Approximate values from a learned model for possibly hypothetical materials:

Formula  Method  Remark  Electron barrier from the first layer into the second [eV]
In0.5Ga0.5P/In0.125Al0.375Ga0.5As on GaAs(001)  ML-HSE06 with spin–orbit coupling  this method failed a lab check  0.07